Machine-learning estimates, not calculations

TaN(10-10) [P-6m2] grown on cubic Ge(110) was studied in estimated r2SCAN+rVV10 (remark: this method failed a lab check: work of separation), where its work of separation equals 1.15 J/m². Fm-3m Cu(100) on I4/mmm Sr4As2O(101) was studied in estimated r2SCAN+rVV10 (remark: this method failed a lab check: work of separation), where its work of separation equals 1.34 J/m². tetragonal Ti2N(110) grown on rhombohedral RbSmO2(10-14) was studied in estimated r2SCAN+rVV10 (remark: this method failed a lab check: work of separation), where its work of separation equals 1.82 J/m². cubic BaMoO3(100) grown on cubic SrHg(110) was studied in estimated r2SCAN+rVV10, where its work of separation equals 1.97 J/m². Fm-3m Pb(100) on Cmcm CaAg(010) was studied in estimated r2SCAN+rVV10, where its work of separation equals 1.16 J/m². Within estimated r2SCAN+rVV10, orthorhombic Pt3Ge2(101) grown on trigonal AgScSe2(0001) (remark: this method failed a lab check: work of separation) is found to have a work of separation of 1.36 J/m². Within estimated r2SCAN+rVV10, trigonal BaMg2Bi2(10-11) grown on orthorhombic SrCaGe(100) is found to have a work of separation of 0.88 J/m². Within estimated r2SCAN+rVV10, P213 CoSi(100) on P42/mnm IrO2(110) is found to have a work of separation of 2.74 J/m².